Machine-learning estimates, not calculations

P$\bar{6}$m2 NbN(10$\bar{1}$0)/I4$_{1}$/amd WB(112) interface by surrogate r²SCAN+rVV10 -> work of separation per unit area 2.57 J/m^2